Formula, Symmetry, System, Theory, Remark, CBM depth below vacuum [eV]
Bi(SO4)Cl, P2_1/c, "(010) face, from the bulk band edges", ML-DFT-HSE06, -, 3.7
SrSeS3, Pnma, "(100) face, from the bulk band edges", ML-r²SCAN+rVV10, -, 3.5
Y2Sc3Fe5F25, Immm, "(110) face, from the bulk band edges", ML-r²SCAN+U, -, 2.7
Ba9B60O20, C2, "(10-1) face, from the bulk band edges", ML-DFT-r2SCAN, -, 2.8
orthorhombic KH2AsO4, -, "(120) face, from the bulk band edges", ML-DFT-HSE06, -, 2.1
DyAuO3, Pbcm, "(110) face, from the bulk band edges", ML-DFT-r2SCAN, 4f levels left out, 3.4
YTaO4, I4_1/amd, "(110) face, from the bulk band edges", ML-DFT-HSE06, -, 2.6
Rb2VO2F3, Pnma, "(100) surface, from the bulk band edges", ML-DFT-r2SCAN, -, 2.6